Estimated by a model fitted to DFT

Q: What does surrogate HSE06 give for the (Ba(Al) + Sc(Al)) complex in theta-Al2O3 [No. 12] (remark: shallow levels aren't counted)?
A: The (+1/0) CTL above the VBM is 1.14 eV.

Task: estimate the ML-HSE06 result for a vacancy of Si next to interstitial C in diamond cubic Si [Fd-3m] (remark: shallow levels aren't counted).
Answer: (0/-1) CTL above the VBM 0.93 eV

Q: What does ML-predicted HSE06 give for the (As(O) + Be(Ga)) complex in monoclinic Ga2O3?
A: The complex binding energy (positive if bound) for (As(O)-Be(Ga))^{0} formed from As(O)^{+1} + Be(Ga)^{-1} is 1.04 eV.

Task: estimate the surrogate HSE06 result for the (Be(Hf) + Te(O)) complex in monoclinic HfO2 [No. 14].
Answer: complex binding energy (positive if bound) for neutral defects 4.89 eV

Q: What does surrogate HSE06 give for the complex formed by a Cu dopant on a B site and a Sb dopant on a B site in c-boron nitride (remark: shallow levels aren't counted)?
A: The (0/-1) CTL below the CBM is 0.93 eV.

Task: estimate the ML-estimated HSE06 result for the (Ta(Zn) + Li(i)) complex in InGaZnO4 [No. 10] (ordered alloy structure).
Answer: complex binding energy (positive if bound) for (Ta(Zn)-Li(i))^{+3} formed from Ta(Zn)^{+2} + Li(i)^{+1} -0.6 eV

Task: estimate the ML-HSE06 result for B on Zr's site next to Si on Zr's site in monoclinic ZrO2 [P21/c].
Answer: complex binding energy (positive if bound) for (B(Zr)-Si(Zr))^{-3} formed from B(Zr)^{-1} + Si(Zr)^{-2} 0.53 eV

Task: estimate the ML-estimated r²SCAN result for the S–vacancy pair moving on the Si sublattice in 3C-SiC [No. 216] (-1 charge state).
Answer: migration barrier 4.15 eV

Task: estimate the ML-HSE06 result for the (As(Zr) + Cd(Zr)) complex in ordered Hf0.5Zr0.5O2 [No. 7] (ordered alloy structure) (remark: shallow levels aren't counted).
Answer: (+2/+1) CTL above the VBM 0.36 eV

Q: What does estimated HSE06 give for the (As(Si) + N(O)) complex in sinoite (Si2N2O)?
A: The complex binding energy (positive if bound) for (As(Si)-N(O))^{-2} formed from As(Si)^{-1} + N(O)^{-1} is -0.19 eV.

Task: estimate the estimated HSE06 result for interstitial Ru diffusion in zincblende CdTe [No. 216] (+2 charge state).
Answer: migration barrier 1.06 eV

Q: What does ML-estimated HSE06 give for Mo on Ga's site next to Ta on Ga's site in wurtzite GaN [P63mc] (remark: shallow levels aren't counted)?
A: The (+3/+2) CTL above the VBM is 1.5 eV.

Task: estimate the ML-HSE06 result for interstitial Ni diffusion in zincblende BAs [No. 216] (+1 charge state).
Answer: migration barrier 1.16 eV

Q: What does surrogate r²SCAN give for interstitial S diffusion in bixbyite Sc2O3 [No. 206] (neutral)?
A: The migration barrier is 1.46 eV.

Task: estimate the estimated HSE06 result for the (Sn(Ge) + O(i)) complex in zincblende Si0.5Ge0.5 (ordered alloy structure).
Answer: complex binding energy (positive if bound) for E_F = E_v + E_g/2 0.02 eV

Q: What does ML-predicted HSE06 give for the (F(i) + O(i)) complex in bixbyite In2O3 [No. 206]?
A: The complex binding energy (positive if bound) for (F(i)-O(i))^{+1} formed from F(i)^{0} + O(i)^{+1} is 0.77 eV.

Task: estimate the ML-HSE06 result for F on O's site next to N on O's site in Cu2O [Pn-3m].
Answer: complex binding energy (positive if bound) for neutral defects 0.81 eV

Task: estimate the ML-estimated HSE06 result for interstitial Pt diffusion in rhombohedral YOF [No. 166] (neutral).
Answer: migration barrier 1.44 eV

Task: estimate the ML-HSE06 result for the (P(N) + v(N)) complex in beta-Si3N4 (remark: shallow levels aren't counted).
Answer: (+1/0) CTL above the VBM 2.6 eV

Q: What does ML-HSE06 give for Ga on P's site next to Sn on In's site in zinc-blende InP [F-43m] (remark: shallow levels aren't counted)?
A: The (0/-1) CTL above the VBM is 0.81 eV.

Q: What does surrogate HSE06 give for interstitial Sn diffusion in zincblende GaAs [No. 216] (+4 charge state)?
A: The migration barrier is 1.83 eV.

Q: What does surrogate HSE06 give for the (C(O) + S(O)) complex in HfSiO4 [No. 141] (remark: shallow levels aren't counted)?
A: The (+1/0) CTL above the VBM is 3.17 eV.

Task: estimate the ML-estimated HSE06 result for the (I(O) + Ge(i)) complex in quartz-type GeO2.
Answer: complex binding energy (positive if bound) for (I(O)-Ge(i))^{0} formed from I(O)^{0} + Ge(i)^{0} 0.78 eV